Estimates, from a fitted model

Columns: ML-estimated thermal conductivity [W/(cm K)]; ML-estimated melting temperature T_m [kelvins]; ML-estimated volume per atom [Å³]; ML-estimated θ_D [kelvin]
MnCrAs is 0.0460 1330 14.7 309
MgCu₂Cl₆ is 0.0193 686 22 198
LiZnAsS4 is 0.0250 926 22 275
Fe₀.₁B₀.₉N is 0.244 1653 9.3 920
Pnma YbGaIr is 0.130 1551 18.3 208
NbGeSn is 0.095 1496 19.1 339
ZrSbPt is 0.050 1778 19.4 235
Bi₂Br₆Cl₃Cs₃ is 0.00220 878 37 128
KAl2AgTe4 is 0.0075 1027 31 160
GdBiSe2O is 0.0147 1423 23 196
BeGeP₂ is 0.56 1633 17.4 554
Ho₄CuAu is 0.058 1281 25 190
LiBiSe₂ is 0.0081 1120 24 204
LiMgPb is 0.240 822 23 212
Pna2₁ Mg₀.₂₅Zn₀.₇₅SiN₂Yb₀.₀₂Te₀.₀₃ is 0.100 1944 10.8 721
K₀.₈₈Ag₀.₁Cr₀.₉₄Ga₀.₀₆Te₂ is 0.0099 1110 29 176
SrBi₂F₈ is 0.0075 1014 14.5 275
Rb4Sr3Ca3Sn3S14 is 0.0090 1351 27 240
Ag3SbSe4 is 0.00435 849 26 154
NdHf2H11 is 0.0490 1216 8.8 426
NiTaP is 0.073 1901 12.9 403
Ta₀.₆Nb₁.₄Se₃ is 0.0180 1652 20 250
CeCuAsO is 0.0245 1738 16.8 296
Y₄Ge₃Se₃S is 0.068 1683 23 305
YGePd is 0.133 1804 19.1 302
Y₀.₂Al₀.₈N is 0.052 2256 11.5 695
Cd₂CuI₆ is 0.0061 664 36 118
Cl₄I₂PtRb₂ is 0.0064 706 31 136
Imma AgCrSnSe₄ is 0.0070 1092 23 189
Mo5Si2.01P0.99 is 0.152 2245 14.0 450
Ho₃AlSe₆ is 0.0104 1593 25 233
PrAgGe is 0.0190 1592 22 286